# Neural-network predictions for known or invented materials

Sc4GeSe3 (Cmmm, #65) by ML-r²SCAN → K_0 84 GPa
InP/MgS0.6875Se0.3125 on In0.375Al0.625As(001) by ML-HSE06+SOC (remark: this method failed a lab check) → CBO (second layer − the first layer) 0.85 eV
amorphous Si82Mg14Al4 oxide by ML-r2SCAN+rVV10 (remark: a learned potential made the glass) → elastic modulus (E) 72 GPa
ScNb2N2 (R-3m), (0001) surface by ML-RPBE → energy of nitrogen adsorption with the revised Perdew–Burke–Ernzerhof (RPBE) functional -1.63 eV